Al$_{3}$Rb has an ML-estimated formation energy of -0.05 eV/atom at room temperature.
V$_{2}$Al$_{5}$ has an ML-estimated formation energy of -0.23 eV/atom at room temperature.
TeI$_{2}$ has an ML-estimated formation energy of -0.09 eV/atom at room temperature.
Mn$_{6}$Nd has an ML-estimated formation energy of -0.08 eV/atom at room temperature.
Ce6Mn23 has an ML-estimated formation energy of -0.14 eV/atom at room temperature.
In3SnSb9Te19 has an ML-estimated formation energy of -0.30 eV/atom at room temperature.
FeTbSe$_{3}$ has an ML-estimated formation energy of -1.27 eV/atom at room temperature.
LaNa$_{3}$O$_{3}$ has an ML-estimated formation energy of -2.32 eV/atom at room temperature.
PtHg$_{2}$K$_{2}$I$_{8}$ has an ML-estimated formation energy of -0.72 eV/atom at room temperature.
LiS$_{2}$ has an ML-estimated formation energy of -0.74 eV/atom at room temperature.
Mn$_{3}$Co has an ML-estimated formation energy of -0.13 eV/atom at room temperature.
Ag$_{7}$SbO$_{6}$ [P2$_{1}$3] has an ML-estimated formation energy of -0.48 eV/atom at room temperature.